| formula | space group | theory | result |
|---|---|---|---|
| In0.875Ga0.125As/In0.75Al0.25As0.25P0.75 on InP(001) | - | ML-HSE06+SOC | predicted band gap of In0.875Ga0.125As 0.366 eV |
| Sr3La3Nb4Ga6 | Cmcm, orthorhombic | ML-DFT-r2SCAN | ρλ along the worst axis 81 ×10⁻¹⁶ Ω m² |
| Na3LiF4 | Pm-3m, cubic | ML-DFT-r2SCAN | predicted spin-orbit-corrected direct band-gap energy 7.61 eV |
| Y2NiRhSi2 | R-3c, rhombohedral | ML-DFT-r2SCAN | reflectance at 550 nm 46.9 % |